Rough figures, taken from calculations and perturbed at random.

[approximate r2SCAN] The lowest energy found at a separation of 5.67 Å relative to the nearest-neighbor pair (charge state 0) for the Si–S complex (Si(As)–S(As)) in gallium monoarsenide is 0.01 eV.
Estimated lowest energy found at a separation of 3.73 Å relative to the nearest-neighbor pair (charge state +1) for the vacancy–Lu complex (V(O)–Lu(Hf)) in monoclinic hafnium(IV) oxide (P21/c, No. 14) (approximate r2SCAN): about 0.31 eV.
The value we adopt for the approximate r2SCAN lowest energy found at a separation of 4.21 Å relative to the nearest-neighbor pair (charge state -1) of Sc on Mg's site next to a vacancy of Mg in MgO (Fm-3m) is about 0.11 eV.
Here the lowest energy found at a separation of 5.39 Å relative to the nearest-neighbor pair (charge state 0) for Hf on La's site next to N on O's site in hexagonal La2O3 (P-3m1) is given by approximate r2SCAN as about 0.4 eV.
For C on O's site next to Zr on Hf's site in monoclinic HfO2 (P21/c), the lowest energy found at a separation of 4.24 Å relative to the nearest-neighbor pair (charge state -2) expected from approximate r2SCAN is 0.04 eV.
The lowest energy found at a separation of 4.71 Å relative to the nearest-neighbor pair (charge state +1) obtained with approximate r2SCAN for the Si–Bi complex (Si(Ge)–Bi(Ge)) in germanium is about 0.06 eV.
When N on O's site next to Sr on Hf's site in monoclinic HfO2 (P21/c) is treated with approximate r2SCAN, the lowest energy found at a separation of 4.92 Å relative to the nearest-neighbor pair (charge state -3) is about -0.56 eV.
For reference, the approximate r2SCAN lowest energy found at a separation of 2.95 Å relative to the nearest-neighbor pair (charge state -2) for the Ge–Be complex (Ge(C)–Be(C)) in cubic diamond (carbon) is about -2.1 eV.
We report the approximate r2SCAN lowest energy found at a separation of 4.5 Å relative to the nearest-neighbor pair (charge state -2) for Cd on Ga's site next to Mg on Ga's site in wurtzite GaN (P63mc) as -0.18 eV.
Checked the approximate r2SCAN lowest energy found at a separation of 4.7 Å relative to the nearest-neighbor pair (charge state 0) for the N–In complex (N(Se)–In(Zn)) in zinc monoselenide and got about 0.3 eV.
We consider Cl on O's site next to Mg on Zn's site in wurtzite ZnO (P63mc), for which the approximate r2SCAN lowest energy found at a separation of 3.23 Å relative to the nearest-neighbor pair (charge state +1) is about -0.33 eV.
We report the approximate r2SCAN lowest energy found at a separation of 4.35 Å relative to the nearest-neighbor pair (charge state +1) for the Si–N complex (Si(C)–N(C)) in 4H-carborundum as about 0.21 eV.
The short answer is that the approximate r2SCAN lowest energy found at a separation of 3.53 Å relative to the nearest-neighbor pair (charge state 0) for the F–Al complex (F(O)–Al(Si)) in zircon-type hafnium(IV) silicate is about 0.81 eV.
For a system consisting of C on S's site next to Mo on W's site in 2H-WS2 (P63/mmc), the approximate r2SCAN lowest energy found at a separation of 4.6 Å relative to the nearest-neighbor pair (charge state -2) is 0.00 eV.
We report the approximate r2SCAN lowest energy found at a separation of 4.47 Å relative to the nearest-neighbor pair (charge state -2) for the Sc–N complex (Sc(Hf)–N(O)) in o-hafnium(IV) oxide (Pca21, No. 29) as -0.04 eV.
Entry for the Ca–As complex (Ca(Ga)–As(N)) in gallium mononitride (remark: As_N–Ca_Ga can rearrange into a lower defect): approximate r2SCAN lowest energy found at a separation of 4.54 Å relative to the nearest-neighbor pair (charge state -1) = -0.19 eV.
The approximate r2SCAN functional places the lowest energy found at a separation of 4.76 Å relative to the nearest-neighbor pair (charge state +2) for the Sb–Nb complex (Sb(Sn)–Nb(Sn)) in rutile tin(IV) oxide at about 0.00 eV.
[approximate r2SCAN] The lowest energy found at a separation of 4.59 Å relative to the nearest-neighbor pair (charge state -4) for the Sr–C complex (Sr(Hf)–C(O)) in polar orthorhombic hafnium(IV) oxide (Pca21, No. 29) is about -0.75 eV.
